According to ML-DD-RSH-CAM, N on S's site in ErAgS2 (I41md) (remark: further charges may be stable; 4f levels left out) has a (1-/0) CTL below the CBM of 2.22 eV.
According to ML-HSE06 hybrid DFT, a vacant Ag site in Ag2HgS2SiTe2 (C2, No. 5) (remark: further charges may be stable) has a (1-/0) CTL below the CBM of 1.16 eV.
According to ML-HSE06 hybrid DFT, a N dopant on an O site in AlBeHO3 (P-1, No. 2) (remark: further charges may be stable) has a (1-/0) CTL below the CBM of 5.07 eV.
According to ML-HSE06 hybrid DFT, an Al dopant on a Ti site in titania (TiO2) (P21/c, No. 14) (remark: further charges may be stable) has a (1-/0) CTL below the CBM of 3.22 eV.
At the ML-r²SCAN+rVV10 with HSE06 band edges level, Cr on In's site in CdInSbTe (R3m) (remark: further charges may be stable) shows a (1-/0) CTL below the CBM of 0.36 eV.
According to ML-r²SCAN with HSE06 band edges, an In-on-S antisite in AIS (AgInS2) (I-42d, No. 122) (remark: further charges may be stable) has a (1-/0) CTL below the CBM of 0.01 eV.
At the ML-HSE06 hybrid DFT level, a Zr dopant on an Ac site in Ac2InO6Sc (P21/c, No. 14) (remark: further charges may be stable) shows a (1-/0) CTL below the CBM of 0.67 eV.
According to ML-DD-RSH-CAM, a Be dopant on a B site in BNa3P2 (P21/c, No. 14) (remark: further charges may be stable) has a (1-/0) CTL below the CBM of 2.13 eV.